README: all listed values are machine-learned estimates of what the stated method would give and should not be cited as calculations or measurements. Some random noise has been added.

Modelling the Pt₃Sn/Si(001) heterointerface hosting a single N interstitial (remark: an idealized interface) with ML-predicted r2SCAN, one finds that the segregation energy (minimum dopant energy over interface sites minus its energy within the semiconductor) is -2.98 eV.
The short answer is that the ML-predicted r2SCAN interfacial dopant segregation energy for the Al_i defect at the interface between a-Zr₀.₆Tm₀.₄O₁.₅₄N₀.₁₇ and Si(001) (remark: an idealized interface; a learned potential made the glass) is -6.8 eV.
Note on the IrSn₂/Ge(110) interface with Zr at an interstitial site (remark: an idealized interface): solute segregation energy (energy with the dopant at its preferred interface site less that with it in the semiconductor) with ML-predicted r2SCAN is about -2.6 eV.
The ML-predicted r2SCAN data give the bulk-to-interface transfer energy (dopant energy at the best interface site minus that in the semiconductor) for an interface between a-Ta₀.₈Zr₀.₂O₂.₄ and SiGe₃(001) containing Te substituting for Si (remark: an idealized interface; a learned potential made the glass) as about -1.6 eV.
The value we adopt for the ML-predicted r2SCAN interface segregation energy of C on the Si sublattice sitting between the a-Y₂O₃ film and the Si(001) surface (remark: an idealized interface; a learned potential made the glass) is about -1.2 eV.
What does ML-predicted r2SCAN give for the solute segregation energy (energy with the dopant at its preferred interface site less that with it in the semiconductor) of the NbGe₂/SiGe(110) heterointerface hosting the C-on-Si substitution (remark: an idealized interface)? -1.0 eV.
In this work, the interfacial segregation energy for an extra Fe atom between lattice sites at the buried interface of YSi-covered SiGe(001) (remark: an idealized interface) at the ML-predicted r2SCAN level is about -2.44 eV.
The ML-predicted r2SCAN segregation energy per dopant atom for the HfN/Si(110) heterointerface hosting Zn at an interstitial site (remark: an idealized interface) is -1.4 eV.
